Machine-learning estimates for known or invented materials (not simulated directly)

When amorphous 47.1HfO$_2$·35.3ZrO$_2$·10.6Ta$_2$O$_5$·7.1Y$_2$O$_3$ is calculated with ML-r2SCAN+rVV10 (remark: a learned potential made the glass), the Young's modulus E is 132 GPa.

We ran ML-r2SCAN+rVV10 on amorphous 71WO$_3$·29Ta$_2$O$_5$ (remark: a learned potential made the glass) and found that its Young's modulus E is 52.6 GPa.

When amorphous 61.9ZrO$_2$·19Al$_2$O$_3$·19HfO$_2$ is calculated with ML-r2SCAN+rVV10 (remark: a learned potential made the glass), the Young's modulus E is 146 GPa.

We ran ML-r2SCAN+rVV10 on amorphous Ge$_{17}$P$_6$Te$_{44}$S$_{33}$ (remark: a learned potential made the glass) and found that its Young's modulus E is 17.9 GPa.

When amorphous 91Nb$_2$O$_5$·9Ta$_2$O$_5$ is calculated with ML-r2SCAN+rVV10 (remark: a learned potential made the glass), the Young's modulus E is 66 GPa.

We ran ML-r2SCAN+rVV10 on amorphous La$_{0.59}$Zr$_{0.26}$Hf$_{0.15}$O$_{1.58}$N$_{0.083}$ (remark: a learned potential made the glass) and found that its Young's modulus E is 97 GPa.

When amorphous Ge$_{14}$Te$_{56}$Se$_{30}$ is calculated with ML-r2SCAN+rVV10 (remark: a learned potential made the glass), the Young's modulus E is 17.3 GPa.

We ran ML-r2SCAN+rVV10 on amorphous 76.5BaO·23.5La$_2$O$_3$ (remark: a learned potential made the glass) and found that its Young's modulus E is 44.9 GPa.